Machine-learning estimates, not calculations

When hexagonal NiAs (10-11) on top of CsCl-type TbZn (110) is calculated with surrogate r2SCAN+rVV10, the ideal work of separation is 2.89 J/m2.

We ran surrogate r2SCAN+rVV10 on orthorhombic V3B4 (001) on top of orthorhombic PtSi (100) and found that its ideal work of separation is 4.08 J/m2.